These calculated values have been blurred a little, so none is exact

With approximate HSE06, we obtain for the Ca_Hf-V_O complex in monoclinic HfO2 (remark: the host may rearrange around Ca_Hf–v_O(+2); a lower state of Ca_Hf–v_O(+2) may be missing) a transition level above valence band (+2/0) of 0.41 eV.